Properties predicted by machine learning (not calculations).

ML-DFT (r2SCAN) gives a dilute Sr solute in Nb [Im-3m] an E_sol relative to the pure solute element of 3.37 eV.